Estimates for ideal, clean interfaces

monoclinic Pt₃Si (101̄) deposited on cubic TiW (110) [bcc (110)]; estimated r2SCAN+rVV10; work per unit area to separate the interface into two free surfaces 4.41 J/m^2
P-3m1 ZrTe2(0001) on Fm-3m Ir2P(111); estimated r2SCAN+rVV10; work per unit area to separate the interface into two free surfaces 1.53 J/m^2
cubic VN (100) deposited on cubic LaCd (110); estimated r2SCAN+rVV10; work per unit area to separate the interface into two free surfaces 1.76 J/m^2
tetragonal HfO₂ (101) deposited on rhombohedral Sb₂Te₃ (0001); estimated r2SCAN+rVV10; work per unit area to separate the interface into two free surfaces 0.39 J/m^2
P63/m Nb3Se4(10-10) on C2/m CuAl(11-2); estimated r2SCAN+rVV10; work per unit area to separate the interface into two free surfaces 1.62 J/m^2
P63/mmc Sm(0001) on P-3m1 HfTe2(0001); estimated r2SCAN+rVV10; work per unit area to separate the interface into two free surfaces 1.57 J/m^2
cubic Co₂MnGe (111) deposited on cubic DyH₂ (111); estimated r2SCAN+rVV10; work per unit area to separate the interface into two free surfaces 2.6 J/m^2
tetragonal SrGa₄ (101) deposited on hexagonal TaB₂ (101̄1); estimated r2SCAN+rVV10; work per unit area to separate the interface into two free surfaces 2.15 J/m^2
hexagonal AlTi₄N₃ (0001) deposited on cubic LaZn (110); estimated r2SCAN+rVV10; work per unit area to separate the interface into two free surfaces 2.86 J/m^2
interface between Ba (110) and W-terminated W₂B (001) (CuAl2 type); estimated r2SCAN+rVV10 (remark: this method has passed no lab check, and failed one on pairs that react); reversible work per unit area to separate the interface into two free surfaces 2.1 J/m^2
cubic LuPd (110) deposited on tetragonal TiSb₂ (112); estimated r2SCAN+rVV10; work per unit area to separate the interface into two free surfaces 2.16 J/m^2
trigonal ZrS₂ (0001) deposited on cubic Xe (100); estimated r2SCAN+rVV10; work per unit area to separate the interface into two free surfaces 0.14 J/m^2
cubic ScAs (100) deposited on tetragonal Ir₃Si (110); estimated r2SCAN+rVV10; work per unit area to separate the interface into two free surfaces 3.7 J/m^2
orthorhombic Pb₃O₄ (110) deposited on monoclinic V₂O₅ (001); estimated r2SCAN+rVV10; work per unit area to separate the interface into two free surfaces 0.37 J/m^2
interface between Ce (111) and LaScO₃ (100) (orthorhombic perovskite type); estimated r2SCAN+rVV10 (remark: this method failed a lab check: a work of adhesion's change between two substrates); reversible work per unit area to separate the interface into two free surfaces 1.72 J/m^2
cubic PrB₆ (111) deposited on orthorhombic SrSn (010); estimated r2SCAN+rVV10; work per unit area to separate the interface into two free surfaces 0.92 J/m^2